Output of a DFT surrogate for known or invented materials (not simulated directly):

Q: What does ML-r²SCAN give for HfZrRh (Cmcm)?
A: The bulk elastic modulus is 148 GPa.

Q: What does ML-r2SCAN, quasi-harmonic to first order give for Nb4Ta2Co5 (C2/m)?
A: The average linear CTE at 300 K (r2SCAN) is 6.9 ppm/°C.